Machine-learning estimates, not calculations

Within ML-estimated r2SCAN+rVV10, YCu5(10-10)/nickel monoaluminide (110) is found to have a work per unit area to separate the interface into two free surfaces of 2.84 J m-2.

Within ML-estimated r2SCAN+rVV10, zirconium(10-11)/platinum(100) is found to have a work per unit area to separate the interface into two free surfaces of 6.31 J m-2.

Co2MnGe(100)/tantalum hemicarbide (0001) was studied in ML-estimated r2SCAN+rVV10, where its work per unit area to separate the interface into two free surfaces equals 5.43 J m-2.

SrGa4(112)/CoSn(0001) was studied in ML-estimated r2SCAN+rVV10, where its work per unit area to separate the interface into two free surfaces equals 2.52 J m-2.

molybdenum mononitride (11-20)/aluminum(111) was studied in ML-estimated r2SCAN+rVV10, where its work per unit area to separate the interface into two free surfaces equals 3.28 J m-2.

Within ML-estimated r2SCAN+rVV10, Fm-3m Al(100) on I-42m NiSi3P4(100) (remark: this method failed a lab check: work of separation) is found to have a work per unit area to separate the interface into two free surfaces of 1.8 J m-2.

cubic zinc sulfide (110)/BaHfN2(001) was studied in ML-estimated r2SCAN+rVV10, where its work per unit area to separate the interface into two free surfaces equals 0.61 J m-2.

indium oxide (110)/hafnium trisulfide (001) was studied in ML-estimated r2SCAN+rVV10, where its work per unit area to separate the interface into two free surfaces equals 0.48 J m-2.

TiRu(110)/nickel arsenide (10-10) was studied in ML-estimated r2SCAN+rVV10, where its work per unit area to separate the interface into two free surfaces equals 3.31 J m-2.

Within ML-estimated r2SCAN+rVV10, tantalum phosphide (001)/barium trisulfide (001) (remark: this method failed a lab check: work of separation) is found to have a work per unit area to separate the interface into two free surfaces of 3.14 J m-2.

In(101) on Ta3N5(110) (pseudobrookite structure) was studied in ML-estimated r2SCAN+rVV10 (remark: this method failed its lab check), where its reversible work per unit area to separate the interface into two free surfaces equals 0.9 J m-2.

Within ML-estimated r2SCAN+rVV10, SrBiO3(010)/strontium disulfide (112) is found to have a work per unit area to separate the interface into two free surfaces of 1.35 J m-2.

Within ML-estimated r2SCAN+rVV10, Pd3Te2(021)/chrome carbide (001) is found to have a work per unit area to separate the interface into two free surfaces of 2.93 J m-2.

Within ML-estimated r2SCAN+rVV10, tantalum(110)/TiW(111) [bcc (111)] is found to have a work per unit area to separate the interface into two free surfaces of 4.61 J m-2.

PrMg2(100)/body-centered cubic tungsten(100) was studied in ML-estimated r2SCAN+rVV10, where its work per unit area to separate the interface into two free surfaces equals 3.53 J m-2.

IrGe4(10-11)/hafnium dihydride (101) was studied in ML-estimated r2SCAN+rVV10, where its work per unit area to separate the interface into two free surfaces equals 1.94 J m-2.